Machine-learning estimates

| Crystal | Symmetry | System | Functional | Specific surface energy [J m⁻²] |
|---|---|---|---|---|
| Ga5Cr | I4/mcm | (100) surface plane | ML-r2SCAN meta-GGA | 0.93 |